Machine-learning estimates, not calculations

| Formula | Space group | System | Theory | Remark | Result |
|---|---|---|---|---|---|
| monoclinic HfO2 | - | Ca atom occupying a Hf site beside Be replacing a Hf atom | ML-HSE06 | shallow levels aren't counted | transition level above valence band (-2/-4) 2.29 eV |
| α-quartz SiO2 | - | nearest-neighbor pair of an extra, interstitial Cr atom and substitutional F on the O sublattice | ML-estimated HSE06 | shallow levels aren't counted | transition level above valence band (+1/0) 4.99 eV |
| beta-Si3N4 | P63/m | O occupying one N site immediately neighbouring Sr at a site normally held by Si | ML-predicted HSE06 | shallow levels aren't counted | location of ε(0/-1) above the valence band edge 1.4 eV |
| HfZrO4 | Pc | Ti_Hf-C_i pair, an ordered alloy | ML-estimated HSE06 | shallow levels aren't counted | (-2/-3) level measured from the valence band maximum 4.32 eV |
| β-Ga2O3 | - | Si_Ga substitution next to a W_Ga substitution | estimated HSE06 | shallow levels aren't counted | thermodynamic +3/+2 level above the valence band 2.14 eV |
| theta-Al2O3 | - | nearest-neighbour pair of the Fe_Al substitutional defect and a single Si atom replacing Al | surrogate HSE06 | shallow levels aren't counted | (+2/+1) level measured from the valence band maximum 0.31 eV |
| rutile GeO2 | P42/mnm | Be on Ge's site next to Sb on Ge's site | surrogate HSE06 | shallow levels aren't counted | ε(0/-1) − E_V 0.97 eV |
| monoclinic ZrO2 | P21/c | nearest-neighbor pair of a chlorine atom occupying an oxygen site and barium at a zirconium site | ML-estimated HSE06 | shallow levels aren't counted | transition level above valence band (+3/+1) 0.75 eV |
| h-BN | P63/mmc | substitutional Ge on the B site immediately neighbouring the K_B substitutional defect | ML-estimated HSE06 | shallow levels aren't counted | transition level for 0/-1 relative to the VBM 2.14 eV |
| wurtzite AlN | - | Ca-on-Al substitution directly beside a single N interstitial | estimated HSE06 | shallow levels aren't counted | -2/-4 charge-state transition energy above the VBM 5.32 eV |
| hafnon, HfSiO4 | - | Mg atom occupying a Si site paired with a missing Hf atom | surrogate HSE06 | shallow levels aren't counted | -2/-4 thermodynamic level (from VBM) 2.48 eV |
| Si2N2O | Cmc21 | interstitial Fe and Al at a site normally held by Si side by side | estimated HSE06 | shallow levels aren't counted | transition level above valence band (+1/0) 1.43 eV |
| bixbyite Y2O3 | - | N at a site normally held by O directly beside substitutional Lu on the Y site | estimated HSE06 | shallow levels aren't counted | transition level above valence band (+2/0) 1.84 eV |
| wurtzite GaN | - | C on N's site next to Te on N's site | ML-estimated HSE06 | shallow levels aren't counted | location of ε(+2/+1) above the valence band edge 0.68 eV |
| diamond cubic Si | Fd-3m | C interstitial paired with a Fe interstitial | estimated HSE06 | shallow levels aren't counted | transition level for +1/0 relative to the VBM 0.33 eV |
| 4H-SiC | - | carbon vacancy next to a lithium atom at an interstitial site | ML-estimated HSE06 | shallow levels aren't counted | energy of the 0/-1 transition above the valence band top 2.14 eV |
| diamond | - | Pt-on-C substitution adjacent to Te on the C sublattice | estimated HSE06 | shallow levels aren't counted | -1/-2 charge-state transition energy above the VBM 5.16 eV |
| zinc-blende InP | - | Nb at an In site beside Hf in place of one In atom | surrogate HSE06 | shallow levels aren't counted | thermodynamic charge transition level (+3/+2) from the valence band 0.45 eV |
| fluorite CeO2 | - | N replacing an O atom paired with interstitial C | ML-predicted HSE06 | shallow levels aren't counted | energy of the +1/-1 transition above the valence band top 3.02 eV |